Predictions of a model fitted to DFT for materials that may not exist (not simulated directly):

According to ML-r2SCAN, H3Ta4O12 (space group P1) has a second-order elastic constant C44 of 58.8 GPa.
At the ML-r2SCAN level, Hg2Zn3Al3Ba4Ge8 (space group P-4m2) shows a second-order elastic constant C44 of 37.0 GPa.
At the ML-r2SCAN level, Pd6Th5YCa3 (space group Cm) shows a second-order elastic constant C44 of 21.6 GPa.
At the ML-r2SCAN level, FeZnSb (space group P21/m) shows a second-order elastic constant C44 of 38.3 GPa.
At the ML-r2SCAN level, InSn2 (space group Pm-3m) shows a second-order elastic constant C44 of 6.7 GPa.
According to ML-r2SCAN, La4C2SeS (space group R-3m) has a second-order elastic constant C44 of 49.3 GPa.
According to ML-r²SCAN+U, gillespite-type CrCaSi4O10 has a second-order elastic constant C44 of 27.9 GPa.
According to ML-r2SCAN, Rh4La8Ca (space group C2/m) has a second-order elastic constant C44 of 12.2 GPa.
According to ML-r2SCAN, TiZr2Hf3N6 (space group C2/m) has a second-order elastic constant C44 of 192.2 GPa.
According to ML-r2SCAN, Cu2Zn (space group Pnma) has a second-order elastic constant C44 of 60.1 GPa.
At the ML-r2SCAN level, Ca3Co2Zn3 (space group P-62m) shows a second-order elastic constant C44 of 27.6 GPa.
According to ML-r2SCAN, KTlCdF4 (space group I4mm) has a second-order elastic constant C44 of 11.5 GPa.
According to ML-r2SCAN, SrRh3Zn2 (space group P6/mmm) has a second-order elastic constant C44 of 53.9 GPa.
At the ML-r²SCAN+U level, VMgEu2O6 (space group C2/m) shows a second-order elastic constant C44 of 79.8 GPa.
According to ML-r2SCAN, GaCu2SmMg2Te7 (space group P1) has a second-order elastic constant C44 of 16.1 GPa.
At the ML-r²SCAN+U level, V2Tm2O7 pyrochlore shows a second-order elastic constant C44 of 97.5 GPa.
According to ML-r2SCAN, Y3PSe2 (space group Immm) has a second-order elastic constant C44 of 47.2 GPa.
At the ML-r2SCAN level, Bi2CrPd6 (space group P-62m) shows a second-order elastic constant C44 of 32.5 GPa.
According to ML-r2SCAN, Al2Cr4Si5Sn2S3 (space group C2/m) has a second-order elastic constant C44 of 56.6 GPa.
According to ML-r2SCAN, Ag3PdLa3O8 (space group C2/m) has a second-order elastic constant C44 of 13.6 GPa.
According to ML-r²SCAN+rVV10, C9H8O4Zn (space group P1) has a second-order elastic constant C44 of 10.8 GPa.
At the ML-r2SCAN level, HfTi3C2 (space group Amm2) shows a second-order elastic constant C44 of 76.0 GPa.
At the ML-r2SCAN level, Al3Ba4Ge (space group P1) shows a second-order elastic constant C44 of 15.2 GPa.
At the ML-r2SCAN level, Tm2CuB4O10 (space group P21/c) shows a second-order elastic constant C44 of 126.8 GPa.
According to ML-r2SCAN, AuMg4 (space group C2/m) has a second-order elastic constant C44 of 36.3 GPa.
At the ML-r2SCAN level, Sc3ZnCu2In3 (space group P-62m) shows a second-order elastic constant C44 of 65.8 GPa.
At the ML-r²SCAN+U level, FeCa2F6 (space group P21/c) shows a second-order elastic constant C44 of 25.8 GPa.
According to ML-r²SCAN+U, Mn2Y2O5 (space group Pbam) has a second-order elastic constant C44 of 50.4 GPa.
At the ML-r²SCAN+U level, CrZn3F7 (space group Cm) shows a second-order elastic constant C44 of 26.7 GPa.
At the ML-r2SCAN level, GaInNb6 (space group Pm-3) shows a second-order elastic constant C44 of 26.2 GPa.
According to ML-r2SCAN, In5Pt2Y4 (space group P2/m) has a second-order elastic constant C44 of 42.8 GPa.
At the ML-r2SCAN level, Cs3PdAs2 (space group Immm) shows a second-order elastic constant C44 of 7.9 GPa.